None of the values below was calculated or measured; each is a machine-learned estimate of what the named method would yield. Some random noise has been added.

The value we adopt for the ML-predicted r2SCAN relaxed work of separation of Bi(0001) bonded to monoclinic tungsten trioxide-type WO3(001) with Cr at 1/2 monolayer coverage in between (remark: not checked against measurements) is 0.3 J/m².
The predicted relaxed separation work for In(101) on C49-type ZrSi2(001) with C at an areal density of 6.4 nm^-2 between them (remark: this method has passed no lab check, and failed one on pairs that react), using ML-predicted r2SCAN+rVV10, is about 1.1 J/m2.
Q: What is the ML-predicted r2SCAN+rVV10 relaxed interfacial work of separation for Nb-ended aluminium diboride-type NbB2(0001) coated with Au(111), with N impurities at 3.0e14 cm⁻² at the boundary (remark: this method has passed no lab check, and failed one on pairs that react)? A: about 2.7 J/m2.
What does ML-predicted r2SCAN+rVV10 give for the separation energy per unit area (after relaxation, impurity kept on the side that minimizes the energy) of the Li(110)/TaN-ended ε-Fe2N-type Ta2N(-12-11) interface with Si at an areal density of 9.8 nm^-2 (remark: this method has passed no lab check, and failed one on pairs that react)? about 2.56 J/m2.
Estimated work of separation (relaxed, with the impurity staying on whichever surface gives the lower energy) for an interface holding 4.5 atoms/nm² of Zr between Ru(0001) and fluorite-type CaF2(111) (remark: this method failed a lab check: a work of adhesion's change between two substrates) (ML-predicted r2SCAN+rVV10): 0.80 J/m2.
Estimated separation energy per unit area (after relaxation, impurity kept on the side that minimizes the energy) for the Ag(001)/rutile-type SnO2(101) interface after the addition of H at a dose of 9.2e14 cm^-2 (remark: not checked against measurements) (ML-predicted r2SCAN): 0.1 J/m2.
The short answer is that the ML-predicted r2SCAN relaxed work of adhesion for a layer of Ir(111) on a substrate of wolframite-type MgWO4(010) with S at a coverage of 0.20 ML sandwiched between them (remark: not checked against measurements) is 0.0 J/m2.
Applied to the interface between TiN(001) and MnP-type PtSi(011) containing 2.6e14 S atoms per square centimetre (remark: this method has passed no lab check, and failed one on pairs that react), ML-predicted r2SCAN+rVV10 gives the work of separation as 1.0 J/m2.
Note on a film of Mo(110) on Co-ended FeSi-type CoSi(111) with 8.0 Cl atoms per square nanometre at the interface (remark: this method has passed no lab check, and failed one on pairs that react): separation energy per unit area (after relaxation, impurity kept on the side that minimizes the energy) with ML-predicted r2SCAN+rVV10 is 0.6 J/m².
For reference, the ML-predicted r2SCAN work of separation for an interface holding 6.5 B atoms per square nanometre between Ni(001) and TiO2(110) (rutile structure) (remark: not checked against measurements) is 1.3 J/m².
The ML-predicted r2SCAN+rVV10 result for the relaxed work of adhesion of NiAl(110) deposited over 7.8 C atoms per square nanometre on NiSi2(110) (fluorite structure) (remark: this method has passed no lab check, and failed one on pairs that react) is about 2.46 J/m2.
With ML-predicted r2SCAN, the film-substrate work of separation (including relaxation, with the impurity remaining on the surface where it is more stable) for a layer of In(101) on a substrate of aluminium diboride-type MgB2(10-11) with S at a coverage of 1.14 ML sandwiched between them (remark: not checked against measurements) is 1.4 J/m2.
System: a layer of Co(0001) on a substrate of SrO-ended SrTiO3(001) (cubic perovskite structure) with Ti at a coverage of 0.20 ML sandwiched between them (remark: not checked against measurements); functional: ML-predicted r2SCAN; work of separation: 1.65 J/m².
For the interface between Sb(0001) and A-type sesquioxide-type La2O3(0001) containing F at an areal density of 12.5 nm^-2 (remark: this method failed a lab check: a work of adhesion's change between two substrates), the ML-predicted r2SCAN+rVV10 relaxed separation energy per unit area is 0.51 J/m2.
